Surrogate-model predictions

Within surrogate hybrid DFT (HSE06), the Ga_i-Ga_i complex in hexagonal GaN is found to have a binding energy (positive if they attract) (Ga_i(+2) + Ga_i(+2) → Ga_i–Ga_i(+4)) of -1.01 eV.

Within ML-hybrid DFT (HSE06), the Se_O-O_i complex in α-Al2O3 (R-3c, rhombohedral) is found to have a binding energy (positive if they attract) (Se_O(+3) + O_i(+1) → Se_O–O_i(+4)) of 0.88 eV.